## Be2(AsO4)(OH) (P-1), at 300 K
ML-r²SCAN results
percentage of κ_lat carried by phonon coherences: 3.6

## intermetallic V5Ru6Rh (Immm)
ML-r²SCAN results
highest plasma frequency ωp in any direction: 3.43 eV

## lanthanum aluminum vanadium oxide (La2AlVO6) (P-1)
ML-r2SCAN+U results
largest site-resolved magnetic moment: 1.50 Bohr magnetons

## tungsten hafnium selenide (W3HfSe8) (P-6m2)
ML-r2SCAN+rVV10 and r2SCAN results
highest infrared intensity among the vibrational modes: 139 km/mol

## NaCl-type LiI
ML-r²SCAN results
density: 4.15 g/cm³

## rhodium molybdenum oxide (Rh2MoO6) (Pna2_1)
ML-r2SCAN+U results
magnetic energy difference ΔE = E_other − EFM (lowest-energy other order): -6 meV per magnetic atom

## orthorhombic Gd3GaO6(110)/tetragonal BaHBr(001) interface
ML-r2SCAN+rVV10 with HSE06 band edges results
remark: 4f levels left out
barrier height for electrons going from BaHBr to Gd3GaO6: 0.59 eV

## intermetallic Sc2Ni2Al (Pmmm)
ML-r²SCAN results
electronic DOS at the Fermi energy: 0.556 per eV per atom

## barium manganese oxide (Ba2Mn2O5) (P4_2/n)
ML-r2SCAN shifted to the HSE06 gap results
refractive index at 589 nm for light polarized along c: 2.45

## BaSrMgSbN (Cmc2_1)
ML-r2SCAN+rVV10 shifted to the HSE06 gap results
static index of refraction (electronic only): 2.81

## calcium technetium boride (CaTcB4) (P6/mmm)
ML-r²SCAN results
B/G ratio: 1.191

## intermetallic Ti12PtAl3 (P3)
ML-r²SCAN results
product of resistivity and electron mean free path along the most favourable axis: 26.8 ×10⁻¹⁶ Ω m²